Crystal  Symmetry  Case  Functional  Remark  Result
Cd2AlTaO6  Amm2, #38  -  ML-r2SCAN meta-GGA  -  effective mass (holes) 1.85 m_e
Ga4AsP3(102) slab  I-42m, #121  -  an ML model of the study of adsorption in HSE06+D4 (starting from r2SCAN's structures)  -  adsorption energy of oxygen from HSE06 with the D4 dispersion correction 0.84 eV
AgAlSi2O6  C2/c, #15  -  ML-r2SCAN meta-GGA  -  average LTC at 300 K excluding isotope scattering, from r2SCAN Boltzmann transport calculations 2.38 W/m-K
Zn4Cu8Si3GeTe12S4  P2_1/c, #14  -  ML-r2SCAN meta-GGA  without LO-TO splitting  maximum zone-center phonon frequency (no LO-TO splitting) 456 cm-1
TaW3Ga2C2  P3m1, #156  -  ML-r2SCAN, quasi-harmonic to first order  -  average linear CTE at 300 K (r2SCAN) 7.1 ×10⁻⁶ K⁻¹
BaRuBr6  C2/c, #15  -  ML-r2SCAN+rVV10  without LO-TO splitting  maximum zone-center phonon frequency (no LO-TO splitting) 247 cm-1
Al3O3(PO4)  R3m  F on O's site  ML-r2SCAN with HSE06 band edges  further charges may be stable  (0/+) donor level above the valence band 5.73 eV
CaBeS2  I-42d  -  ML-r2SCAN meta-GGA  -  static εr 10.8
SrMg2Sb2  P-3m1  interstitial Mg, in the growth that favours it most  ML-r2SCAN+rVV10 with HSE06 band edges  further charges may be stable  energy of defect formation with the Fermi level at the gap centre 0.80 eV
In(NO3)3  Cc, #9  indium vacancy  ML-r2SCAN with HSE06 band edges  further charges may be stable  (−/0) acceptor level above the valence band 2.00 eV
Tl (0001)/single-layer MoSSe (S side down) junction  -  -  ML-r2SCAN+rVV10  -  Wad (unrelaxed) 0.53 J/m^2
SrCa3O2(O2)2(01-12) slab  R-3c, #167  -  ML-r2SCAN meta-GGA  -  surface energy 0.76 J/m^2